Properties predicted by machine learning for known or invented materials.

Calculations on SrZnCl4 (P2/c) with ML-DFT (r2SCAN) yield a shear modulus of 11.1 GPa.
Calculations on V3NiP4 (Pm) with ML-DFT (r2SCAN) yield a predicted band gap of 0.00 eV.
With ML-r2SCAN+rVV10, we obtain for Pnma PdSi(111) grown on Pmn21 AgCu2PS4(010) (remark: this method failed a lab check) a work of separation of 1.12 J/m².
Calculations on a Cl dopant on a Se site in MoTeSe (Pnnm) with ML-hybrid DFT (HSE06) (remark: further charges may be stable) yield a transition level above valence band (+1/0) of 0.81 eV.
Calculations on non-crystalline Si58B23Mg19 with ML-DFT (r2SCAN) (remark: a learned potential made the glass; the modulus is about 15% above a fully relaxed glass's) yield a Young's modulus of 95 GPa.
With ML-DFT (r2SCAN), we obtain for Fr9Si3Br14Cl7 (P4/mmm) a static dielectric constant of 6.11.
Calculations on SrY2S4 (Pnma) with ML-hybrid DFT (HSE06) yield an electronic permittivity of 5.23.
With ML-hybrid DFT (HSE06), we obtain for InGeF7 (Cc) a predicted band gap of 5.91 eV.
With an ML model of the study of adsorption in HSE06+D4 (starting from r2SCAN's structures), we obtain for the (131) surface of Sn4Os3Se14 (Cmmm) an adsorption energy of OH by HSE06+D4 of 0.32 eV.
Calculations on NbPdCu2 (0 2 1) (Pmmn) with ML-DFT (r2SCAN) yield an adsorption energy of N by r2SCAN of -1.58 eV.
Calculations on Y3AmS6 (P21/m) with ML-r2SCANh yield an electronic permittivity of 6.40.
Calculations on ZrO2 with a crystalline HfNbN2 overlayer with ML-DFT (r2SCAN) (remark: a learned potential made the glass) yield a unrelaxed work of separation of 1.81 J/m².
Calculations on Sr4O3 (R-3m) with ML-r2SCAN, from the Fermi surface yield a mean plasma frequency of 2.19 eV.
Calculations on a neutral vacant Zn site in Mo3Zn2C4 (Immm) (zinc-rich environment) with ML-DFT (r2SCAN) yield a formation energy of 0.50 eV.
With ML-r2SCAN+rVV10, we obtain for the (10-11) surface of Rb2Hf2Cd2WO10 (P63) a surface energy of 0.96 J/m2.
Calculations on Os(0001) on LaGaO3(100) (orthorhombic perovskite structure) with ML-r2SCAN+rVV10 with HSE06 band edges yield an electron barrier of 2.22 eV.
Calculations on mercurous molybdate (1 0 0) (P2/c) with ML-DFT (r2SCAN) yield a surface energy of 0.23 J/m2.
With ML-HSE06+SOC, we obtain for Al0.125Ga0.875N/In0.1875Ga0.8125N on In0.0625Ga0.9375N(0001) (remark: this method failed a lab check) a hole barrier from the first layer into the second of -0.27 eV.
Calculations on Fm-3m PbF2(111) on F-43m ZnTe(110) with ML-r2SCAN+rVV10 with HSE06 band edges yield a valence offset (film less substrate) of -2.95 eV.
Calculations on YGe deposited on BeTe(110) with ML-DFT (r2SCAN) yield an interface energy of -0.55 J/m².
Calculations on non-crystalline Ge39Ga13S48 with ML-hybrid DFT (HSE06) (remark: a learned potential made the glass) yield a predicted gap without tail states of 2.04 eV.
Calculations on a neutral Pb vacancy in K4UB4PbO13 (C2/c) (Pb-rich) with ML-DFT (r2SCAN) yield a formation energy of 7.16 eV.
With ML-DFT (r2SCAN), we obtain for Ca4MgZn2Ni6Sn17 (P23) a shear modulus of 27.1 GPa.
With ML-DFT (r2SCAN), we obtain for Y5Ge2Bi2 (Cmce) a plasma frequency of 1.63 eV.
Calculations on SiO2 with a BePd overlayer with ML-DFT (r2SCAN) (remark: a learned potential made the glass; this method failed a lab check) yield an effective work function of 4.19 eV.
Calculations on Ba3Ti2Nb13Cu3Sb10 (Cm) with ML-DFT (r2SCAN) yield a plasma frequency of 1.87 eV.
With an ML model of the study of adsorption in HSE06 (starting from r2SCAN's structures), we obtain for Zn8GaAg10Ru3 (0001) (P-3m1) an adsorption energy of H by HSE06 of 0.10 eV.
Calculations on HfRh deposited on InAs(110) with ML-DFT (r2SCAN) yield an interface energy of 0.28 J/m².
Calculations on Fe7Al3 (Immm) with ML-DFT (r2SCAN) yield a predicted band gap of 0.00 eV.
With ML-r2SCAN+rVV10, we obtain for amorphous In81Mg12La7 oxide (remark: a learned potential made the glass) a formation energy of -2.03 eV/atom.
Calculations on Cr2(PO4)Br (P21/c) with ML-r2SCAN+U yield a bulk modulus of 76 GPa.
With ML-DFT (r2SCAN), we obtain for Na6Ti2GeO9 (C2/c) a static dielectric constant of 12.6.